Learned estimates of DFT results (not calculations):

Calculations on the Pd3Au2Te2 homobilayer with ML-r²SCAN+rVV10 (remark: this method failed a lab check) yield a W_sep of 0.608 J m-2.

With ML-r²SCAN+rVV10, we obtain for bilayer Mg2Tl2S5 (remark: this method failed a lab check) a W_sep of 0.324 J m-2.